BaNaAs is associated with an ML-estimated energy gap of 2.06 eV.